# Neural-network predictions for materials that may not exist (not first-principles results)

SnCo₂Ge₂ (space group C2/m) by ML-r²SCAN => size of the spin polarisation at Fermi level 1.5 %
Cr₅S₆ (space group P6₃/mcm) by ML-r²SCAN-L => size of the spin polarisation at Fermi level 27.5 %